Estimated by a model fitted to DFT

| crystal | space group | case | functional | result |
|---|---|---|---|---|
| diamond-cubic Ge | Fd-3m | interstitial C next to interstitial Na | surrogate HSE06 hybrid DFT | pairing energy for C_i (q = -1) + Na_i (q = +1) ⇌ (C_i-Na_i) (q = 0) (> 0 is attractive) 0.84 eV |
| wurtzite AlN | - | complex formed by a Hf dopant on an Al site and the Co interstitial (Hf_Al–Co_i) | ML-predicted HSE06 hybrid DFT | pairing energy for Hf_Al (q = 0) + Co_i (q = 0) ⇌ (Hf_Al-Co_i) (q = 0) (> 0 is attractive) 1.19 eV |
| zinc-blende GaAs | F-43m | complex formed by a Li dopant on a Ga site and a N dopant on an As site (LiGa–NAs) | estimated HSE06 hybrid DFT | pairing energy for Li_Ga (q = -2) + N_As (q = 0) ⇌ (Li_Ga-N_As) (q = -2) (> 0 is attractive) 0.67 eV |
| zinc-blende SiGe | F-43m | Sn on Ge's site next to interstitial Cu, an ordered alloy | surrogate HSE06 hybrid DFT | pairing energy for neutral pair from neutral constituents (> 0 is attractive) 0.11 eV |
| β-Ga2O3 | C2/m | complex formed by a Nb dopant on a Ga site and a Sn dopant on a Ga site (NbGa–SnGa) | surrogate HSE06 hybrid DFT | pairing energy for Nb_Ga (q = +2) + Sn_Ga (q = +1) ⇌ (Nb_Ga-Sn_Ga) (q = +3) (> 0 is attractive) -0.66 eV |
| monoclinic ZrO2 | P21/c | Be on Zr's site next to Ta on Zr's site | estimated HSE06 hybrid DFT | pairing energy for Be_Zr (q = +1) + Ta_Zr (q = +1) ⇌ (Be_Zr-Ta_Zr) (q = +2) (> 0 is attractive) 0.08 eV |
| monoclinic ZnGaInO4 | P2/m | complex formed by a Mg dopant on an In site and a Ta dopant on an In site (MgIn–TaIn), an ordered alloy | ML-predicted HSE06 hybrid DFT | pairing energy for Mg_In (q = -1) + Ta_In (q = +2) ⇌ (Mg_In-Ta_In) (q = +1) (> 0 is attractive) 0.77 eV |
| wurtzite GaN | P63mc | W on Ga's site next to Y on Ga's site | ML-estimated HSE06 hybrid DFT | pairing energy for W_Ga (q = 0) + Y_Ga (q = 0) ⇌ (W_Ga-Y_Ga) (q = 0) (> 0 is attractive) 0.22 eV |